Estimates, from a fitted model

# ML-estimated average volume per atom [Å³/atom]; ML-estimated enthalpy of formation [eV/atom]; ML-estimated thermal conductivity [W/(m K)]; ML-estimated bulk modulus [GPa]; ML-estimated Debye characteristic temperature [kelvins]
LuAlGa4 (Cmmm) = 18.31 -0.38 25.5 78 283
Eu7I2F12 = 18.66 -3.8 1.77 56 245
Pb0.88Sn0.12Se = 28.6 -0.49 1.24 52 173
ordered Si0.125Sn0.625Ge0.25 = 29.0 0.01 4.92 57 258
Ga2H8S2Cl2SeN4 = 13.89 -0.45 1.13 19 257
Ni5S7 = 15.46 -0.44 10.4 100 400
Sr3Y2Cu2PtO10 = 13.31 -2.5 1.96 120 394
K3GaFe4O9 (P21/m, #11) = 14.62 -1.9 3.84 77 388